Q: What does ML-r2SCAN with HSE06 band edges give for a Pd_Zn center in tetragonal ZnCdHg2S4 in I-42m (at the chemical potential limit most favorable to the defect) (remark: further charges may be stable)?
A: The formation energy for E_F in the middle of the band gap is 1.08 eV.

Q: What does ML-r2SCAN give for monoclinic NbLi7K2B2O9 in Cm?
A: The formation enthalpy is -2.29 eV atom⁻¹.

Task: estimate the ML-r2SCAN result for glassy Si-La-Mg-O (cation ratio Si:La:Mg = 67:25:8) (remark: a learned potential made the glass).
Answer: predicted band gap including tail states 4.49 eV

Task: estimate the ML-r2SCAN+rVV10 result for glassy Ge-Se-As (39 at.% Se and 13 at.% As, balance Ge) (remark: a learned potential made the glass).
Answer: dens. 4.82 g/cm3

Task: estimate the ML-HSE06 with spin–orbit coupling result for CdS0.25Te0.75/Hg0.5Cd0.5Se0.1875Te0.8125 on Zn0.4375Mg0.5625Te(110) (remark: this method failed a lab check).
Answer: valence band offset (CdS0.25Te0.75 relative to Hg0.5Cd0.5Se0.1875Te0.8125) -0.38 eV

Q: What does ML-HSEsol give for K4NaSn8SI3Cl16 in P1?
A: The predicted band-gap energy is 3.12 eV.

Q: What does ML-r2SCAN give for ErS on 6H-SiC(000-1)?
A: The interface energy per unit area is 1.54 J/m2.

Q: What does ML-r2SCAN+rVV10 with HSE06 band edges give for a Ge_Bi center in rhombohedral Bi2TeS2 in R3m (at the chemical potential limit most favorable to the defect) (remark: further charges may be stable)?
A: The formation energy for E_F in the middle of the band gap is 0.52 eV.

Task: estimate the ML-HSE06 with spin–orbit coupling result for InP0.5625Sb0.4375/GaSb on InAs0.5625P0.4375(001) (remark: this method failed a lab check).
Answer: conduction band offset (GaSb relative to InP0.5625Sb0.4375) 0.52 eV

Task: estimate the ML-r2SCAN with hybrid band edges result for amorphous Hf0.7Ti0.3O2 on monolayer MoSe2 (remark: a learned potential made the glass; this method failed a lab check).
Answer: conduction band offset (CBO, barrier for electrons) 1.11 eV

Q: What does ML-r2SCAN with HSE06 band edges give for RhGa on BP(110) (remark: this method failed a lab check)?
A: The φ_Bn is 1.38 eV.

Q: What does ML-r2SCAN give for tetragonal SmLiO2 in I4_1/amd (remark: 4f levels left out)?
A: The predicted band-gap energy is 4.38 eV.

Task: estimate the ML-HSE06 result for a Si_Ga center in cubic Ga3BAs4 in P-43m (remark: further charges may be stable).
Answer: charge-state transition level (0/+) referenced to the VBM 1.46 eV

Task: estimate the ML-r2SCAN result for orthorhombic InCd3Ag3 in Ama2.
Answer: plasma frequency 6.87 eV

Task: estimate the ML-r2SCAN result for the a-SiO2/a-HfO2 heterostructure with a ternary oxide interlayer of 50 cation% In and 50 cation% Cs (remark: a learned potential made the glass; this method failed a lab check; the HfO2 is largely crystalline).
Answer: V_th shift -1.249 V

Q: What does ML-r2SCAN with HSE06's shift give for glassy Hf-Ba-Ga-Si-O (cation ratio Hf:Ba:Ga:Si = 64:16:12:8) (remark: a learned potential made the glass; this method failed a lab check)?
A: The predicted Tauc gap energy E_T is 5.49 eV.